{"compound": "TaNOF6", "space_group": "I213", "system": "(110) surface", "method": "ML-r2SCAN+rVV10", "ionisation energy [eV]": 9.9}
{"compound": "ZnNi₄O₅", "space_group": "P3₁21", "system": "(101̄2) facet", "method": "ML-r2SCAN+U", "ionisation energy [eV]": 5.0}